Surrogate-model predictions

* HfO2 (Pca21), Lu on Hf's site next to interstitial N: ML-predicted HSE06 (remark: shallow levels aren't counted) ε(-1/-2) above the valence band maximum 2.81 eV
* 3C-SiC (F-43m), vacancy of C next to interstitial F: ML-estimated HSE06 (remark: shallow levels aren't counted) +3/+1 level relative to the VBM 0.36 eV